However they are worded, all statements below give machine-learned estimates of the named method's results, not calculations or measurements. Some random noise has been added.

The estimated HSE prediction for the binding energy Eb for neutral defects (energy released on pairing) of the C-Sn pair (C_P–Sn_In) in ZB InP is about 1.46 eV.
Turning to one W atom in an interstitial position at the ZrSi$_2$/SiGe(001) interface (remark: an idealized interface), the estimated r²SCAN interface segregation energy (referenced to the dopant inside the semiconductor, negative if the best interface site attracts it) amounts to -2.0 eV.
Checked the estimated r²SCAN interfacial work of separation for the Ag(111)-on-IrO$_2$(100) interface carrying an amount of F equivalent to 0.90 ML (remark: not checked against measurements) and got about 1.5 J m-2.
Density functional theory with estimated HSE puts the pair binding energy (positive = bound) for neutral pair from neutral constituents for a pair made of an O self-interstitial and Zn replacing Ge in rutile germanium dioxide at about 1.0 eV.
Next is the TiN(001)/Pd$_2$Si(11$\bar{2}$1) junction incorporating 6.6 F atoms per square nanometre (remark: this method has passed no lab check, and failed one on pairs that react), where estimated r2SCAN+rVV10 puts the relaxed film-substrate work of separation at about 0.8 J m-2.
In the estimated r²SCAN description of Tl(0001) in contact with rock salt-structured TaN(110) across an interface containing 3/4 ML of N (remark: not checked against measurements), the relaxed interfacial work of separation is 0.4 J m-2.
